Surrogate-model predictions

The (Ge_Ga + Zn_Ga) complex in GaSb-I was studied in ML-predicted DFT-HSE06, where its association energy ((Ge_Ga-Zn_Ga)^{×} from Ge_Ga^{•} + Zn_Ga′, energy released on pairing) equals 0.23 eV.